Estimates, from a fitted model

# ML-estimated cell parameter c [Å]; ML-estimated formation energy [eV/at.]
AlAs₂WO₉ [P4/ncc, tetragonal]: 10.2, -2.01
Ga₂Ag₂Sb₂O₇ [P-3m1, trigonal]: 8.2, -1.46
SrNi₂Sb₂ [I4/mmm, tetragonal]: 10.7, -0.57
CuBi₄Se₆O [P6₃mc, hexagonal]: 14.4, -0.43
Y₅GaSn₂ [I4/mcm, tetragonal]: 7.9, -0.73
KFeSb [P4/nmm]: 8.8, -0.28
Mo₀.₂Nb₀.₁₇Y₀.₀₃Ta₀.₂Ti₀.₂W₀.₂Si₂ [P6₂22, hexagonal]: 8.7, -0.46
LaNi₂P₁.₃Ge₀.₇ [I4/mmm, tetragonal]: 10.9, -0.94
Al₂SiNi₃ [P6₃/mmc, hexagonal]: 7.5, -0.60
AuBrO [R-3, rhombohedral]: 8.8, -0.09
Ti0.934Nb0.152Al0.7769Sn0.1371 [P4/mmm]: 8.8, -0.44
ZrP1.5S0.5 [P4/nmm]: 8.1, -1.29
NbNdPtO6 [P312]: 5.5, -2.44
Gd₀.₇₃Ni₃Y₀.₂₇ [R-3m, rhombohedral]: 21.7, -0.37
CeNb₂ [P4/nmm, tetragonal]: 8.2, -0.02
Li₂Nb₂P₂Pb₆O₁₇ [P-3m1, trigonal]: 7.7, -2.13
Zn4FeO4.95S0.05 [P63mc]: 7.0, -1.76
SrP₂Au₂ [I4/mmm, tetragonal]: 11.3, -0.60
Al₂Fe₂Se₅ [P4₁2₁2, tetragonal]: 13.0, -0.76
DyMn₄Cr₂C₆ [P6/mmm, hexagonal]: 6.3, -0.19
Lu₀.₄Pr₀.₆VO₄ [I4₁/amd, tetragonal]: 6.4, -3.14
CeGaSn [I4₁md, tetragonal]: 13.0, -0.69
Lu₂CN₂O₂ [P-3m1, trigonal]: 9.0, -2.31
TbOs₂ [P6₃/mmc, hexagonal]: 9.1, -0.28